Surrogate-model predictions

α-quartz SiO2 in P3221, nearest-neighbour configuration of an interstitial K atom and the K_i defect by ML-estimated HSE06 (remark: shallow levels aren't counted) → transition level above valence band (+2/0) 5.05 eV
β-Si3N4, Ti_Si substitutional defect adjacent to Ti at a site normally held by Si by ML-estimated HSE06 (remark: shallow levels aren't counted) → transition level above valence band (-1/-2) 4.19 eV
w-AlN, Be in place of one Al atom paired with Cl at a N site by estimated HSE06 (remark: shallow levels aren't counted) → location of ε(+1/-1) above the valence band edge 5.32 eV
monoclinic Ga2O3, Cd-on-Ga substitution directly beside the K_i defect by ML-predicted HSE06 (remark: shallow levels aren't counted) → energy of the +1/0 transition above the valence band top 0.55 eV
B1 MgO, nearest-neighbor pair of a N_O substitution and carbon replacing a magnesium atom by estimated HSE06 (remark: shallow levels aren't counted) → location of ε(+5/+1) above the valence band edge 0.73 eV
zinc-blende GaAs, nearest-neighbour configuration of the Li interstitial and a vacancy on the As sublattice by surrogate HSE06 (remark: shallow levels aren't counted) → ε(+2/0) − E_V 0.52 eV
2H-MoS2 in P63/mmc, one Ba atom in place of a host Mo atom immediately neighbouring substitutional N on the S site by ML-estimated HSE06 (remark: shallow levels aren't counted) → ε(0/-1) − E_V 0.35 eV
monoclinic HfO2 in P21/c, complex of a Ti atom occupying a Hf site and a Mn atom at an interstitial site by ML-estimated HSE06 (remark: shallow levels aren't counted) → ε(+2/+1) above the valence band maximum 2.64 eV
4H-SiC in P63mc, complex of silicon replacing a carbon atom and an extra, interstitial copper atom by surrogate HSE06 (remark: shallow levels aren't counted) → transition level above valence band (+2/+1) 0.05 eV
diamond cubic Si in Fd-3m, silver on the silicon site paired with a Na_i interstitial by ML-HSE06 (remark: shallow levels aren't counted) → transition level above valence band (+1/0) 0.37 eV
bulk 2H-WSe2, Fe_W substitutional defect as a nearest neighbour of Ta at a site normally held by W by estimated HSE06 (remark: shallow levels aren't counted) → ε(0/-1) above the valence band maximum 0.17 eV
wurtzite ZnO, N on O's site next to Sc on Zn's site by ML-HSE06 (remark: shallow levels aren't counted) → +1/0 charge-state transition energy above the VBM 0.7 eV
zinc-blende GaP in F-43m, nearest-neighbor pair of carbon at a gallium site and an arsenic atom occupying a gallium site by ML-predicted HSE06 (remark: shallow levels aren't counted) → E(+3/+2) − E_VBM 0.41 eV
zinc-blende BAs, Sc on the B site beside Mo at a B site by estimated HSE06 (remark: shallow levels aren't counted) → transition level for +3/+2 relative to the VBM 0.13 eV
cubic Y2O3 in Ia-3, single Mo atom replacing Y and Al substituting for Y side by side by estimated HSE06 (remark: shallow levels aren't counted) → thermodynamic +1/0 level above the valence band 4.03 eV
alpha-Al2O3 in R-3c, nearest-neighbour pair of a single Fe interstitial and one Mn atom in place of a host Al atom by surrogate HSE06 (remark: shallow levels aren't counted) → thermodynamic charge transition level (0/-1) from the valence band 5.65 eV
A-La2O3, complex of Ti at a site normally held by La and the Fe_i defect at nearest-neighbour separation by ML-predicted HSE06 (remark: shallow levels aren't counted) → position of the 0/-1 level above the VBM 4.39 eV
orthorhombic Si2N2O, Sn-on-Si substitution next to B on the Si sublattice by estimated HSE06 (remark: shallow levels aren't counted) → +1/0 thermodynamic level (from VBM) 0.29 eV
fluorite CaF2, one Cl atom in an interstitial position directly beside substitutional Se on the F site by surrogate HSE06 (remark: shallow levels aren't counted) → +2/+1 thermodynamic level (from VBM) 2.54 eV
HfZrO4 in Pc, nearest-neighbour configuration of Sc on the Zr sublattice and substitutional La on the Hf site, an ordered alloy by estimated HSE06 (remark: shallow levels aren't counted) → +1/0 level, VBM-referenced 0.65 eV
monoclinic ZrO2, F in place of one O atom next to Sn in place of one Zr atom by surrogate HSE06 (remark: shallow levels aren't counted) → transition level above valence band (+1/-1) 3.87 eV
bixbyite In2O3, Cd_In-Cl_i complex by ML-estimated HSE06 (remark: shallow levels aren't counted) → thermodynamic +2/+1 level above the valence band 0.15 eV
wurtzite GaN, complex of fluorine replacing a nitrogen atom and a C_i interstitial by surrogate HSE06 (remark: shallow levels aren't counted) → transition level above valence band (+1/0) 2.36 eV
rhombohedral LaAlO3, complex of the Ge-on-La substitution and Ta occupying one La site at nearest-neighbour separation by ML-predicted HSE06 (remark: shallow levels aren't counted) → energy of the -1/-2 transition above the valence band top 4.79 eV